Machine-learning estimates, not calculations

Task: estimate the surrogate r²SCAN+rVV10 result for AlP(100) on a NaHoS2(10-14) substrate.
Answer: work of separation 1.11 J/m²

Task: estimate the surrogate r²SCAN+rVV10 result for ZrSi2(021) on a hexagonal CdSe(10-10) substrate (remark: this method failed a lab check: work of separation).
Answer: work of separation 0.77 J/m²

Q: What does surrogate r²SCAN+rVV10 give for SrSe(100) on a GeS(100) substrate?
A: The work of separation is 0.46 J/m².

Task: estimate the surrogate r²SCAN+rVV10 result for Fm-3m Ag(110) on P-421c Pd4S(001).
Answer: work of separation 2.63 J/m²